Surrogate-model predictions

crystal, space group, system, method, binding energy for P_{In}^0 + Sc_{In}^0 ⇌ (P_{In}-Sc_{In})^0 (positive if bound) [eV]
zinc-blende InP, F-43m, P on In's site next to Sc on In's site, ML-predicted DFT-HSE06, 0.15